Estimated by a model fitted to DFT

ML-estimated r2SCAN gives the +1 state of Cr_i in ZnO (space group P63mc) (wurtzite) an energy barrier for diffusion (excluding formation) of 0.68 eV.
ML-HSE06 gives an interstitial F atom paired with one N atom in place of a host Si atom at nearest-neighbour distance in 4H-SiC (space group P63mc) (remark: shallow levels aren't counted) a position of the -1/-2 level above the VBM of 2.87 eV.
ML-estimated HSE06 predicts that Li on Si's site next to a vacancy of N in β-Si3N4 (remark: shallow levels aren't counted) has a distance of the -2/-4 level below the conduction band of 0.55 eV.
estimated HSE06 gives Se substituting for N beside Ga substituting for Al in wurtzite AlN (space group P63mc) a fixed-charge binding energy (q = +3) of 0.24 eV.
ML-HSE06 predicts that a nearest-neighbor pair of an Y_Al substitution and Fe in place of one Al atom in alpha-Al2O3 has a reaction energy gain for Fe_Al(+2) + Y_Al(0) → Fe_Al–Y_Al(+2) of 0.27 eV.
ML-predicted HSE06 gives the 1NN complex of the Mn interstitial with Ni substituting for Hf in m-HfO2 a binding energy of the complex formed via Ni_Hf(-2) + Mn_i(+3) → Ni_Hf–Mn_i(+1) of 2.85 eV.
surrogate HSE06 gives N substituting for O paired with Sr on the Y site in C-type Y2O3 (remark: shallow levels aren't counted) a ε(+4/+3) above the valence band maximum of 0.14 eV.
ML-predicted HSE06 gives the nearest-neighbour pair of one As atom in place of a host N atom and Li at an interstitial site in h-BN (space group P63/mmc) (remark: shallow levels aren't counted) a transition level above valence band (+1/0) of 3.8 eV.
surrogate HSE06 predicts that the I_O-Sb_Zr complex in monoclinic ZrO2 has a binding energy (positive if they attract) (I_O(+1) + Sb_Zr(+1) → I_O–Sb_Zr(+2)) of 0.18 eV.
ML-predicted HSE06 gives a Lu atom occupying a Zn site paired with a Ni atom at an interstitial site in zinc-blende ZnS (remark: shallow levels aren't counted) a transition level for 0/-1 relative to the VBM of 3.2 eV.
estimated HSE06 predicts that a nearest-neighbor pair of lutetium replacing a gallium atom and germanium substituting for gallium in zinc-blende GaAs has a binding energy (positive if they attract) (Ge_Ga(+1) + Lu_Ga(0) → Ge_Ga–Lu_Ga(+1)) of 0.02 eV.
estimated HSE06 gives H interstitial, q = -1 in TiO2 (rutile) a migration barrier of 0.87 eV.
surrogate HSE06 predicts that a complex of a vanadium interstitial defect and Pd at a substitutional site in silicon (remark: shallow levels aren't counted) has a transition level ε(2+/+) measured down from the CBM of 1.1 eV.
ML-r2SCAN gives vacancy-assisted N on O sites (with V_O) with charge +3 in rutile GeO2 a migration barrier of 2.23 eV.
ML-estimated HSE06 gives a Cl_i interstitial beside W on the Ca site in CaF2 (space group Fm-3m) (remark: shallow levels aren't counted) a ε(0/-1) referenced to the valence band edge of 7.22 eV.
surrogate HSE06 predicts that substitutional Fe on the Ga site and Se substituting for O on neighbouring sites in monoclinic Ga2O3 has a binding energy of the +6 complex of 0.31 eV.
estimated HSE06 gives the first-neighbour pair formed by substitutional Pt on the Ge site and Be at a site normally held by Si in zinc-blende SiGe (space group F-43m) (an ordered alloy) a binding energy at E_F = the conduction band's bottom of -0.11 eV.
ML-HSE06 gives the 1NN complex of K at an interstitial site with the Ti_Sn substitutional defect in α-SnO a pair binding energy for a Fermi level at the valence band's top of 0.07 eV.
surrogate HSE06 predicts that a complex of N substituting for O and Co at an interstitial site at nearest-neighbour separation in HfZrO4 (space group Pc) (an ordered alloy) (remark: shallow levels aren't counted) has a ε(+1/0) referenced to the valence band edge of 3.05 eV.
ML-estimated HSE06 gives a complex of substitutional Ni on the W site and C substituting for Se at nearest-neighbour separation in bulk 2H-WSe2 (remark: shallow levels aren't counted) a transition level below conduction band (-1/-2) of 0.4 eV.
ML-HSE06 predicts that the Ag_In-Li_In complex in bixbyite In2O3 (space group Ia-3) (remark: shallow levels aren't counted) has a E(+1/0) − E_VBM of 0.55 eV.
ML-HSE06 predicts that Cd on Cu's site next to interstitial Mn in cuprite Cu2O has a defect-pair binding energy for Cd_Cu(0) + Mn_i(0) → Cd_Cu–Mn_i(0) of 0.81 eV.
ML-predicted HSE06 gives Ge in place of one Si atom paired with a N vacancy in orthorhombic Si2N2O a E_B (neutral) of 1.33 eV.
ML-estimated hybrid DFT (HSE06) gives a hafnium atom occupying a gallium lattice site neighboring interstitial vanadium in GaN (remark: shallow levels aren't counted) a transition level ε(+4/+3) measured from the VBM of 0.73 eV.
estimated HSE06 gives the first-neighbour pair formed by substitutional B on the Ga site and the Ga monovacancy in In0.5Ga0.5As, with In and Ga in alternate (001) planes (the real alloy is mostly random) a binding energy, neutral complex from neutral partners of 0.07 eV.
ML-estimated HSE06 predicts that one N atom in place of a host O atom directly beside the S-on-O substitution in MgO (space group Fm-3m) (remark: shallow levels aren't counted) has a ε(+3/+2) measured down from the conduction band edge of 5.8 eV.
ML-HSE06 predicts that the +3 state of Ga atom at an interstitial site in zinc-blende ZnTe has a hopping barrier for long-range diffusion of 1.01 eV.
ML-HSE06 gives the 1NN complex of P on the Ga sublattice with substitutional P on the Ga site in InGaZnO4 (space group P2/m) (an ordered alloy) a neutral binding energy of 0.67 eV.
estimated HSE06 gives I on O's site next to interstitial H in α-quartz SiO2 (remark: shallow levels aren't counted) a +2/0 ionization level above the VBM of 3.57 eV.
estimated HSE06 gives an interstitial Ni atom as a nearest neighbour of F occupying one P site in zinc-blende GaP (remark: shallow levels aren't counted) a transition level above valence band (+2/0) of 0.93 eV.
ML-predicted HSE06 gives Cu on C's site next to Mg on C's site in diamond a neutral-state association energy of 6.77 eV.
surrogate HSE06 predicts that the Zr_Sn substitutional defect in the first coordination shell of Ca on the Sn sublattice in rutile SnO2 (space group P42/mnm) (remark: shallow levels aren't counted) has a thermodynamic charge transition level (-1/-2) from the valence band of 1.42 eV.